Surrogate-model predictions

surrogate r2SCAN+rVV10 predicts that tetragonal Pd₄Se (001)/fcc Co (111) has a work of separation per unit area of 3.2 J/m².
surrogate r2SCAN+rVV10 gives perovskite LaLuO₃ (100)/cubic PbS (110) a work of separation per unit area of 1 J/m².
surrogate r2SCAN+rVV10 gives cubic PtAl (111)/orthorhombic W₂C (101) a work of separation per unit area of 4.5 J/m².
surrogate r2SCAN+rVV10 gives CaCu5-type YCo₅ (101̄0)/hexagonal Ru (101̄0) a work of separation per unit area of 4.5 J/m².
surrogate r2SCAN+rVV10 predicts that cubic Nb₃Pt (111)/trigonal SrMg₂As₂ (0001) (remark: this method failed a lab check: work of separation) has a work of separation per unit area of 2.5 J/m².
surrogate r2SCAN+rVV10 predicts that tetragonal V₃B₂ (110)/fcc Au (110) has a work of separation per unit area of 4.4 J/m².
surrogate r2SCAN+rVV10 gives I4/mcm W5Si3(110) on C2/c LuNbO4(010) (remark: this method failed a lab check: work of separation) a work of separation per unit area of 1.4 J/m².
surrogate r2SCAN+rVV10 gives hexagonal Ti (101̄0)/L21 Co₂FeAl (100) a work of separation per unit area of 5.5 J/m².